Estimated by a model fitted to DFT

P4/mbm Nb3B2(100) on P4/mmm NbRu(111) was studied in ML-predicted r2SCAN+rVV10, where its separation work equals 5.34 J/m2.
tetragonal Mo₂N(101) deposited on cubic BaZrO₃(110) was studied in ML-predicted r2SCAN+rVV10 (remark: this method failed a lab check: work of separation), where its separation work equals 2.05 J/m2.
Within ML-predicted r2SCAN+rVV10, cubic SrZrO₃(110) deposited on monoclinic HfSe₃(101̄) is found to have a separation work of 0.86 J/m2.
face-centered cubic Pt(111) deposited on matlockite-type BaHBr(001) was studied in ML-predicted r2SCAN+rVV10 (remark: this method failed a lab check: work of separation), where its separation work equals 0.78 J/m2.
cubic CoGa(110) deposited on CaFe2O4-type SrY₂O₄(001) was studied in ML-predicted r2SCAN+rVV10 (remark: this method failed a lab check: work of separation), where its separation work equals 1.07 J/m2.
P4/nmm NdOCl(001) on P63/mmc CuScO2(11-20) was studied in ML-predicted r2SCAN+rVV10, where its separation work equals 0.54 J/m2.
cubic BaNbO₃(100) deposited on tetragonal FePt(100) was studied in ML-predicted r2SCAN+rVV10, where its separation work equals 2.79 J/m2.
Within ML-predicted r2SCAN+rVV10, cubic LaH₂(111) deposited on orthorhombic Fe₃C(110) is found to have a separation work of 1.81 J/m2.